Values estimated by a neural network for materials that may not exist (not simulated directly)

According to ML-r2SCAN meta-GGA, amorphous Ti53Te24Nb16N7 oxide (remark: a learned potential made the glass) has an ε(0) of 25.9.